# Estimates from a network trained on simulations for possibly hypothetical materials (not simulated directly)

When amorphous Ta$_{0.64}$Bi$_{0.15}$Al$_{0.13}$Zn$_{0.08}$O$_{2.1}$ is calculated with ML-DFT (r2SCAN) (remark: a learned potential made the glass), the dielectric constant κ (static) is 18.3.
When amorphous Al75Ti15Hf10 oxide is calculated with ML-DFT (r2SCAN) (remark: a learned potential made the glass), the dielectric constant κ (static) is 11.9.